# Machine-learning estimates for known or invented materials (not simulated directly)

Pb₀.₅Ba₀.₅HfO₃/Ba₀.₅Pb₀.₅Zr₀.₇₅Ge₀.₂₅O₃ heterostructure, (001) orientation, at the in-plane lattice constant of YInO₃ | an ML model of a dielectric-dependent hybrid with spin–orbit coupling (remark: this method failed a lab check) | electron barrier from Ba₀.₅Pb₀.₅HfO₃ into Ba₀.₅Pb₀.₅Zr₀.₇₅Ge₀.₂₅O₃ 0.25 eV